Estimates for ideal, clean interfaces

When Co2Si(001) (Pnma) with a Ru7B3(10-10) (P6_3mc) overlayer is calculated with ML-r²SCAN+rVV10, the work of separation is 5.3 J/m².
When PaIr3(100) (Pm-3m) with a Mo(110) (Im-3m) overlayer is calculated with ML-r²SCAN+rVV10, the work of separation is 5.4 J/m².
When MgBr2(0001) (P-3m1) with a PdSi(111) (Pnma) overlayer is calculated with ML-r²SCAN+rVV10 (remark: this method failed a lab check: work of separation), the work of separation is 0.3 J/m².
When CuSe2(010) (Pnnm) with a NiB(010) (Cmcm) overlayer is calculated with ML-r²SCAN+rVV10, the work of separation is 1.1 J/m².